Surrogate-model predictions

Crystal  Method  Remark  Result
cubic KHgF3(110)/cubic SiC2N4(100) interface  ML-r²SCAN+rVV10  -  work of separation (WoS) 0.74 J/m²
pyrochlore Bi2Ru2O7(111)/rhombohedral InSe(0001) interface  ML-r²SCAN+rVV10  this method failed a lab check: work of separation  work of separation (WoS) 0.42 J/m²
tetragonal Sn(100)/β′-TaRu(101) interface  ML-r²SCAN+rVV10  -  work of separation (WoS) 2.86 J/m²
fluorite-type NiSi2(111)/tetragonal TaTe4(100) interface  ML-r²SCAN+rVV10  -  work of separation (WoS) 0.64 J/m²
V(110) on YAlO3(100)  ML-r²SCAN+rVV10  this method failed a lab check: a work of adhesion's change between two substrates  interfacial cleavage energy 2.33 J/m²
Co(0001) on Sr-ended SrHfO3(010)  ML-r²SCAN+rVV10  this method failed a lab check: a work of adhesion's change between two substrates  interfacial cleavage energy 1.27 J/m²
monoclinic NbSb2(20-1)/cubic ZrRu(100) interface  ML-r²SCAN+rVV10  -  work of separation (WoS) 3.04 J/m²
orthorhombic YGe3(010)/hexagonal Co(10-10) interface  ML-r²SCAN+rVV10  -  work of separation (WoS) 3.82 J/m²
tetragonal CrO2(110)/orthorhombic SiSe2(010) interface  ML-r²SCAN+rVV10  this method failed a lab check: work of separation  work of separation (WoS) 0.52 J/m²
cubic HfRu(110)/rhombohedral LaCuO3(11-20) interface  ML-r²SCAN+rVV10  -  work of separation (WoS) 5.27 J/m²
Pm-3m SrMg(111) on Fm-3m TiN(100)  ML-r²SCAN+rVV10  -  work of separation (WoS) 1.18 J/m²
anti-ThCr2Si2-type La2BiO2(101)/tetragonal YSi2(103) interface  ML-r²SCAN+rVV10  -  work of separation (WoS) 1.1 J/m²